| crystal | space group | functional | result |
|---|---|---|---|
| C<sub>10</sub>H<sub>9</sub>BrO<sub>3</sub> | #4 | ML-DD-r2SCANH with spin-orbit coupling | E<sub>g</sub>^dir − E<sub>g</sub> (DD-r2SCANH) 0.04 eV |
| TiPtGe(100)/ZnGa<sub>2</sub>O<sub>4</sub>(100) stack | - | ML-r2SCAN+rVV10 | dipole potential step across the interface -0.7 eV |
| BeSe | #225 | ML-HSE06+D3 | predicted minimum direct energy gap 3.9 eV |
| RuAg<sub>3</sub>Cu<sub>3</sub>Mg<sub>2</sub>CaO<sub>12</sub> | #2 | ML-r2SCAN+U shifted to the HSE06 gap | direct absorption onset at α = 1 μm⁻¹ 1.2 eV |